# Machine-learning estimates for materials that may not exist (not first-principles results)

We ran ML-r2SCAN+rVV10 on glassy Hf₀.₆₄Ta₀.₃₆O₁.₇₅N₀.₂₉ (remark: a learned potential made the glass) and found that its formation energy per atom (E_form) is -3.20 eV atom⁻¹.
We ran ML-r2SCAN+rVV10 on amorphous La84Si16 oxide (remark: a learned potential made the glass) and found that its formation energy per atom (E_form) is -3.62 eV atom⁻¹.
When amorphous Fe69B28Si3 is calculated with ML-r²SCAN (remark: a learned potential made the glass), the formation energy per atom (E_form) is -0.03 eV atom⁻¹.
We ran ML-r2SCAN+rVV10 on glassy Nb₂O₅–Ta₂O₅ (60 mol% Nb₂O₅, 40 mol% Ta₂O₅) (remark: a learned potential made the glass) and found that its formation energy per atom (E_form) is -2.91 eV atom⁻¹.